Task: estimate the ML model of a dielectric-dependent hybrid + spin-orbit coupling result for KTa0.25Sb0.75O3/KTaO3 on SrTiO3(001) (remark: this method failed a lab check).
Answer: VBO (KTa<sub>0.25</sub>Sb<sub>0.75</sub>O<sub>3</sub> − KTaO<sub>3</sub>) -0.37 eV

Task: estimate the ML model of a dielectric-dependent hybrid + spin-orbit coupling result for the junction between lead metastannate and lanthanum scandate on a (001) CaHf<sub>0.5</sub>Sn<sub>0.5</sub>O<sub>3</sub> substrate (remark: this method failed a lab check).
Answer: VBO (PbSnO<sub>3</sub> − LaScO<sub>3</sub>) 0.51 eV

Q: What does an ML model of a dielectric-dependent hybrid + spin-orbit coupling give for the junction between lanthanum scandate and BaSn<sub>0.25</sub>Ti<sub>0.75</sub>O<sub>3</sub> on a (001) LaScO<sub>3</sub> substrate (remark: this method failed a lab check)?
A: The VBO (LaScO<sub>3</sub> − BaSn<sub>0.25</sub>Ti<sub>0.75</sub>O<sub>3</sub>) is -0.09 eV.

Task: estimate the ML model of a dielectric-dependent hybrid + spin-orbit coupling result for β-AlIn0.25Ga0.75O3/β-Sc0.75In0.25GaO3 on β-Ga2O3(−201) (remark: this method failed a lab check).
Answer: VBO (β-AlIn<sub>0.25</sub>Ga<sub>0.75</sub>O<sub>3</sub> − β-Sc<sub>0.75</sub>In<sub>0.25</sub>GaO<sub>3</sub>) -0.21 eV

Task: estimate the ML model of a dielectric-dependent hybrid + spin-orbit coupling result for the junction between PbSn<sub>0.25</sub>Ti<sub>0.75</sub>O<sub>3</sub> and lanthanum scandate on a (001) CaZr<sub>0.75</sub>Ti<sub>0.25</sub>O<sub>3</sub> substrate (remark: this method failed a lab check).
Answer: VBO (PbSn<sub>0.25</sub>Ti<sub>0.75</sub>O<sub>3</sub> − LaScO<sub>3</sub>) 0.92 eV

Q: What does an ML model of a dielectric-dependent hybrid + spin-orbit coupling give for KTa0.75Nb0.25O3/CaSnO3 on LaGa0.75Sc0.25O3(001) (remark: this method failed a lab check)?
A: The VBO (KTa<sub>0.75</sub>Nb<sub>0.25</sub>O<sub>3</sub> − CaSnO<sub>3</sub>) is 0.62 eV.

Task: estimate the ML model of a dielectric-dependent hybrid + spin-orbit coupling result for the junction between β-Al<sub>0.75</sub>In<sub>0.5</sub>Lu<sub>0.75</sub>O<sub>3</sub> and β-Al<sub>1.5</sub>Ga<sub>0.5</sub>O<sub>3</sub> on a (010) β-Al<sub>0.25</sub>Ga<sub>1.75</sub>O<sub>3</sub> substrate (remark: this method failed a lab check).
Answer: VBO (β-Al<sub>0.75</sub>In<sub>0.5</sub>Lu<sub>0.75</sub>O<sub>3</sub> − β-Al<sub>1.5</sub>Ga<sub>0.5</sub>O<sub>3</sub>) 0.38 eV

Q: What does an ML model of a dielectric-dependent hybrid + spin-orbit coupling give for the junction between Ba<sub>0.5</sub>Ca<sub>0.5</sub>HfO<sub>3</sub> and Sr<sub>0.5</sub>Ca<sub>0.5</sub>Sn<sub>0.75</sub>Ge<sub>0.25</sub>O<sub>3</sub> on a (001) KTaO<sub>3</sub> substrate (remark: this method failed a lab check)?
A: The VBO (Ba<sub>0.5</sub>Ca<sub>0.5</sub>HfO<sub>3</sub> − Sr<sub>0.5</sub>Ca<sub>0.5</sub>Sn<sub>0.75</sub>Ge<sub>0.25</sub>O<sub>3</sub>) is 0.13 eV.

Task: estimate the ML model of a dielectric-dependent hybrid + spin-orbit coupling result for the junction between β-Al<sub>0.25</sub>In<sub>0.25</sub>Ga<sub>1.5</sub>O<sub>3</sub> and β-AlIn<sub>0.25</sub>Ga<sub>0.75</sub>O<sub>3</sub> on a (010) β-Al<sub>0.75</sub>Ga<sub>1.25</sub>O<sub>3</sub> substrate (remark: this method failed a lab check).
Answer: VBO (β-Al<sub>0.25</sub>In<sub>0.25</sub>Ga<sub>1.5</sub>O<sub>3</sub> − β-AlIn<sub>0.25</sub>Ga<sub>0.75</sub>O<sub>3</sub>) 0.11 eV

Q: What does an ML model of a dielectric-dependent hybrid + spin-orbit coupling give for the junction between LaSc<sub>0.75</sub>Y<sub>0.25</sub>O<sub>3</sub> and potassium tantalate on a (001) KTaO<sub>3</sub> substrate (remark: this method failed a lab check)?
A: The VBO (LaSc<sub>0.75</sub>Y<sub>0.25</sub>O<sub>3</sub> − KTaO<sub>3</sub>) is 0.09 eV.

Q: What does an ML model of a dielectric-dependent hybrid + spin-orbit coupling give for Sr0.5Pb0.5Zr0.25Ti0.75O3/SrHfO3 on SrTiO3(001) (remark: this method failed a lab check)?
A: The VBO (Sr<sub>0.5</sub>Pb<sub>0.5</sub>Zr<sub>0.25</sub>Ti<sub>0.75</sub>O<sub>3</sub> − SrHfO<sub>3</sub>) is 1.45 eV.

Q: What does an ML model of a dielectric-dependent hybrid + spin-orbit coupling give for SrSnO3/SrZrO3 on K0.5Ag0.5Ta0.5Nb0.5O3(001) (remark: this method failed a lab check)?
A: The VBO (SrSnO<sub>3</sub> − SrZrO<sub>3</sub>) is -0.24 eV.

Task: estimate the ML model of a dielectric-dependent hybrid + spin-orbit coupling result for BiAl0.75Lu0.25O3/KTa0.75Sb0.25O3 on YInO3(001) (remark: this method failed a lab check).
Answer: VBO (BiAl<sub>0.75</sub>Lu<sub>0.25</sub>O<sub>3</sub> − KTa<sub>0.75</sub>Sb<sub>0.25</sub>O<sub>3</sub>) 0.67 eV

Q: What does an ML model of a dielectric-dependent hybrid + spin-orbit coupling give for the junction between potassium tantalate and LaAl<sub>0.75</sub>Y<sub>0.25</sub>O<sub>3</sub> on a (001) K<sub>0.5</sub>Na<sub>0.5</sub>TaO<sub>3</sub> substrate (remark: this method failed a lab check)?
A: The VBO (KTaO<sub>3</sub> − LaAl<sub>0.75</sub>Y<sub>0.25</sub>O<sub>3</sub>) is -0.16 eV.

Q: What does an ML model of a dielectric-dependent hybrid + spin-orbit coupling give for the junction between PbZr<sub>0.25</sub>Ti<sub>0.75</sub>O<sub>3</sub> and sodium tantalate on a (001) AgNbO<sub>3</sub> substrate (remark: this method failed a lab check)?
A: The VBO (PbZr<sub>0.25</sub>Ti<sub>0.75</sub>O<sub>3</sub> − NaTaO<sub>3</sub>) is 1.28 eV.

Q: What does an ML model of a dielectric-dependent hybrid + spin-orbit coupling give for NaTa0.5Sb0.5O3/KTaO3 on BaSnO3(001) (remark: this method failed a lab check)?
A: The VBO (NaTa<sub>0.5</sub>Sb<sub>0.5</sub>O<sub>3</sub> − KTaO<sub>3</sub>) is -0.27 eV.